Estimated by a model fitted to DFT

compound; system; functional; remark; +1/0 ionization level above the VBM [eV]
baddeleyite-type HfO2; Si on O's site next to interstitial Li; ML-HSE06; shallow levels aren't counted; 3.14